According to ML-r²SCAN+U, CoSiF₆ (R3̄) has an elastic constant C12 of 1 GPa. At the ML-r2SCAN meta-GGA level, Pt₅MnTi₄ (I4₁md) shows an elastic constant C12 of 147 GPa. At the ML-r²SCAN+rVV10 and r²SCAN level, BiSb₃Te₆ (Cm) shows an elastic constant C12 of 17 GPa. At the ML-r2SCAN meta-GGA level, AlZrYO₅ (P3₁21) shows an elastic constant C12 of 122 GPa. According to ML-r2SCAN meta-GGA, Pt₃Nb₂Ta (Pmma) has an elastic constant C12 of 147 GPa. According to ML-r2SCAN meta-GGA, Al₁₆Ni₇Pd₆ (Fm3̄m) has an elastic constant C12 of 123 GPa. At the ML-r2SCAN meta-GGA level, Ni6Zn2TeN (P4/mmm) shows an elastic constant C12 of 119 GPa. According to ML-r2SCAN meta-GGA, SiZr₆N₈ (Fm3̄m) has an elastic constant C12 of 118 GPa. According to ML-r2SCAN meta-GGA, TiSnSr₂O₆ (Fm3̄m) has an elastic constant C12 of 101 GPa. According to ML-r2SCAN meta-GGA, BaNiPdSn2 (I-4m2) has an elastic constant C12 of 33 GPa. According to ML-r2SCAN meta-GGA, Sr₂Li₂Si₅O₁₃ (P1̄) has an elastic constant C12 of 42 GPa. At the ML-r²SCAN+rVV10 level, PtY₂As₂ (P6₃/mmc) shows an elastic constant C12 of 99 GPa. According to ML-r2SCAN meta-GGA, In6Si4Mo5 (P-1) has an elastic constant C12 of 73 GPa. At the ML-r2SCAN meta-GGA level, Hf₂NbB₄ (Immm) shows an elastic constant C12 of 126 GPa. According to ML-r2SCAN meta-GGA, Al₄Mg₃RhLa₂ (P4̄m2) has an elastic constant C12 of 36 GPa. At the ML-r2SCAN meta-GGA level, Cr2ReB2 (P4/mbm) shows an elastic constant C12 of 172 GPa. According to ML-r2SCAN meta-GGA, InAg₃Ca₂ (Cm) has an elastic constant C12 of 41 GPa. According to ML-r²SCAN+rVV10, AlSi₂Bi₂P₅ (Pm) has an elastic constant C12 of 26 GPa. According to ML-r²SCAN+rVV10, GaBi₃S₆ (Cmc2₁) has an elastic constant C12 of 39 GPa. At the ML-r2SCAN meta-GGA level, Si₁₁Ge₁₀ (I4/mmm) shows an elastic constant C12 of 43 GPa. At the ML-r2SCAN meta-GGA level, Ca5PdZn4 (P4/mmm) shows an elastic constant C12 of 29 GPa. At the ML-r2SCAN meta-GGA level, Sr2Ir4GeIn3 (P-4m2) shows an elastic constant C12 of 81 GPa. At the ML-r2SCAN meta-GGA level, Y3RhPt2Cu3 (P-62m) shows an elastic constant C12 of 96 GPa. According to ML-r²SCAN+rVV10, C₁₀H₂₀F₂GeS₄ (P2/c) has an elastic constant C12 of 7 GPa. According to ML-r2SCAN meta-GGA, Nb3Pd2W3 (Immm) has an elastic constant C12 of 189 GPa. According to ML-r²SCAN+U, Ag2ZnFeO4 (P2/m) has an elastic constant C12 of 83 GPa. According to ML-r²SCAN+rVV10, S₂₄H₂₀I₂N₂O₄ (P1̄) has an elastic constant C12 of 6 GPa. At the ML-r²SCAN+rVV10 level, PtSr₄ (I4/mmm) shows an elastic constant C12 of 10 GPa. At the ML-r2SCAN meta-GGA level, Ti3Al15Ga6Co4Rh4 (I-4m2) shows an elastic constant C12 of 92 GPa. At the ML-r2SCAN meta-GGA level, FrClO₄ (P6₃) shows an elastic constant C12 of 14 GPa. At the ML-r2SCAN meta-GGA level, CaCSiN (P4/nmm) shows an elastic constant C12 of 94 GPa. According to ML-r2SCAN meta-GGA, Cr₂HoGe₂₀ (Fd3̄m) has an elastic constant C12 of 42 GPa.